Estimates, from a fitted model

# ML-estimated formation enthalpy [eV atom⁻¹]
MoFe₂Eu₂Se₈ | -1.00
BIF₆ | -2.07
AlNaCs₂Cl₆ | -2.22
InLi₃N₂ | -0.49
CuH₆SeO₇ | -0.96
BS₁₄ | -0.08
Sb₂Sn | -0.07
GeB9O | -0.47
CrSe3 | -0.49
IrCo₅ | 0.00
F6K2Mg | -2.76
KNaMgCr2O5 | -2.37
Fm3̄m F₆Cs₂Ni | -2.34
Fm3̄m MgRb₂F₆ | -2.74
SnTi₄ | -0.30
SnGa₂Cl₈ | -1.28
CaY | -0.03
K₆As₄S₉ | -0.87
Pt₃Eu₂Cs₂S₁₀ | -1.07
CuLu₂CsI₆Cl₃ | -1.61
Cmce (NH4)2CuBr4 | -0.51
ZnKCl₃ | -1.82
SbAu | -0.05
Tb₂BaP₂SO₁₂ | -3.03